Estimates for ideal, clean interfaces

Within surrogate r2SCAN+rVV10, Pm-3m TiTc(110) on Pnma Ca3AsN(100) (remark: this method failed a lab check: work of separation) is found to have a work per unit area to separate the interface into two free surfaces of 1.1 J/m².
Within surrogate r2SCAN+rVV10, the WB2 (10-12)/hexagonal NbN (10-11) interface is found to have a work per unit area to separate the interface into two free surfaces of 4.45 J/m².
Within surrogate r2SCAN+rVV10, the Nb3B4 (101)/PdGa (110) interface is found to have a work per unit area to separate the interface into two free surfaces of 3.37 J/m².
Within surrogate r2SCAN+rVV10, Fm-3m TbTe(100) on I4/mcm W5Si3(100) is found to have a work per unit area to separate the interface into two free surfaces of 1.78 J/m².
Within surrogate r2SCAN+rVV10, Immm V3B4(112) on I4/mcm Co2B(110) is found to have a work per unit area to separate the interface into two free surfaces of 5.37 J/m².
Within surrogate r2SCAN+rVV10, the CaI2 (0001)/MgF2 (110) interface is found to have a work per unit area to separate the interface into two free surfaces of 0.19 J/m².
Within surrogate r2SCAN+rVV10, the NiB (010)/CoSi2 (110) interface is found to have a work per unit area to separate the interface into two free surfaces of 3.3 J/m².
the YSi (010)/LiNbO3 (11-20) interface was studied in surrogate r2SCAN+rVV10 (remark: this method failed a lab check: work of separation), where its work per unit area to separate the interface into two free surfaces equals 1.62 J/m².
the PdHg (101)/Cs (100) interface was studied in surrogate r2SCAN+rVV10, where its work per unit area to separate the interface into two free surfaces equals 0.97 J/m².
Within surrogate r2SCAN+rVV10, Na(110) on MgSiN2(100) (β-NaFeO2 structure) (remark: this method failed its lab check) is found to have a reversible work per unit area to separate the interface into two free surfaces of 1.06 J/m².
the TiN (100)/Cu3VS4 (100) interface was studied in surrogate r2SCAN+rVV10 (remark: this method failed a lab check: work of separation), where its work per unit area to separate the interface into two free surfaces equals 1.04 J/m².
Within surrogate r2SCAN+rVV10, the TaSb2 (001)/AgCuS (100) interface (remark: this method failed a lab check: work of separation) is found to have a work per unit area to separate the interface into two free surfaces of 1.93 J/m².